This document contains no calculations or measurements, only machine-learned estimates of what each named method would give. Some random noise has been added.

ML-predicted HSE E_bind for neutral pair from neutral constituents (energy cost of separating the pair) for chlorine at the oxygen position next to an interstitial vanadium atom in θ-aluminium oxide (#12): -1.0 eV.
The ML-predicted HSE value of the Eb for neutral defects (> 0 is attractive) for Ta_Si-Re_Si in hafnon (hafnium orthosilicate) is 4.82 eV.
ML-predicted HSE predicts the interstitial detachment energy (cost of moving the added interstitial far from the cluster, all species neutral) for boron at an interstitial site attached to the vacancy-centred Ge2V cluster in Si (elemental silicon) to be 7.59 eV.
Result for RhSi on Ge (110) with bismuth at a site normally held by Ge at the interface (remark: an idealized interface), ML-predicted r²SCAN level, minimum segregation energy (interface minus semiconductor interior, at the most favourable site): about -1.4 eV.
When a single oxygen interstitial added to the vacancy-dopant cluster SeV in diamond cubic silicon (Fd-3m) is treated with ML-predicted HSE, the interstitial trapping energy (energy before capture minus energy after, neutral charge states throughout) is 2.45 eV.
For a system consisting of the Au (001)/rutile-structured ZnF₂ (110) boundary decorated with a sheet density of 4.8e14 boron atoms per cm² (remark: not checked against measurements), the ML-predicted r²SCAN relaxed work of adhesion is 0.18 J m⁻².
Applied to Br on N's site next to Sb on Si's site in beta-Si3N4 (P63/m), ML-predicted HSE gives the pairing energy for neutral pair from neutral constituents (energy released on pairing) as 4.1 eV.
For a system consisting of a complex of one vacancy and two C and one B on adjoining lattice sites in Si-I, the ML-predicted HSE full dissociation energy (cost of separating the cluster into a vacancy and individual dopants, all neutral) is about 1.6 eV.
For a system consisting of an extra iron atom between lattice sites located at the Ge (001)/Au boundary (remark: an idealized interface), the ML-predicted r²SCAN interface segregation energy (lowest-energy interface site minus semiconductor bulk site) is -1.1 eV.
We consider one niobium atom in an interstitial position trapped by the vacancy-centred Zn4V cluster in diamond cubic elemental silicon, for which the ML-predicted HSE interstitial trapping energy (energy before capture minus energy after, neutral charge states throughout) is 2.12 eV.
In this work, the work of separation (relaxed separated slabs minus the joined interface, per unit area, with the impurity on its preferred side) for Cu (001) bonded to Fe2P-structured Pd₂Si (112̄1) with 2.8 atoms of oxygen per square nanometre in between (remark: not checked against measurements) at the ML-predicted r²SCAN level is about 2.1 J m⁻².
The ML-predicted HSE E_bind (positive means attraction) for neutral pair from neutral constituents for interstitial Pt next to interstitial Ti in CuAu-I ordered InGaAs2 (P-4m2, an ordered alloy) is 0.6 eV.
The binding energy (positive if they attract) (between neutral defects) obtained with ML-predicted HSE for a Cu substitutional on Si neighboring the O interstitial in zinc-blende Si0.5Ge0.5 (an ordered alloy) is about 0.6 eV.
In this work, the total association energy (energy released when the vacancy and all dopants come together, all species neutral) for a vacancy whose nearest neighbours include two Bi and one In in Si at the ML-predicted HSE level is 5.4 eV.
